Neural-network predictions.

At the ML-r²SCAN+U shifted to the HSE06 gap level, Ba14FeInO16 (Pmmm) shows a real part of the complex refractive index at 589 nm of 2.14.
According to ML-DFT (r2SCAN), CuIr4Ta5 (P4/mmm) has a C12 of 156 GPa.